Surrogate-model predictions

Fd3̄m HfMo₂ (110) with a P6₃/mmc Ti₂GaC (0001) overlayer was studied in estimated r²SCAN+rVV10, where its interface separation energy equals 4.08 J m-2.

Within estimated r²SCAN+rVV10, P6/mmm TiB2(10-11) on Fm-3m AcH2(110) is found to have an interface separation energy of 1.64 J m-2.

Within estimated r²SCAN+rVV10, I4/mcm V₅Si₃ (100) with a P6̄m2 TaN (101̄0) overlayer is found to have an interface separation energy of 3.8 J m-2.

Within estimated r²SCAN+rVV10, Im-3m Cs(110) on I-42d CuGaS2(110) (remark: this method failed a lab check: work of separation) is found to have an interface separation energy of 0.93 J m-2.

Within estimated r²SCAN+rVV10, Pm3̄m LaAlO₃ (100) with an Im3̄m Ta (100) overlayer (remark: this method failed a lab check: work of separation) is found to have an interface separation energy of 2.08 J m-2.

Within estimated r²SCAN+rVV10, P6₃/mmc Zr₃Al₃C₅ (0001) with a Pm3̄m TmTl (100) overlayer is found to have an interface separation energy of 2.67 J m-2.

Within estimated r²SCAN+rVV10, P3̄m1 CaO₂H₂ (0001) with a Cmcm TiSi₂ (010) overlayer (remark: this method failed a lab check: work of separation) is found to have an interface separation energy of 0.65 J m-2.

I222 Ag₂BaSnS₄ (010) with a Cmcm Pd₃Te₂ (110) overlayer was studied in estimated r²SCAN+rVV10 (remark: this method failed a lab check: work of separation), where its interface separation energy equals 0.86 J m-2.

Within estimated r²SCAN+rVV10, R-3m RbDyO2(0001) on Fm-3m Rb2TeCl6(111) is found to have an interface separation energy of 0.33 J m-2.

Pm3̄m LuMg (111) with an Im3̄m Fe (110) overlayer was studied in estimated r²SCAN+rVV10, where its interface separation energy equals 3.06 J m-2.

Within estimated r²SCAN+rVV10, Fm-3m Au(110) on P63/mmc BaAgP(10-10) (remark: this method failed a lab check: work of separation) is found to have an interface separation energy of 1.75 J m-2.

P2₁/c MoO₂ (101̄) with a Cmcm YGe (001) overlayer was studied in estimated r²SCAN+rVV10, where its interface separation energy equals 1.85 J m-2.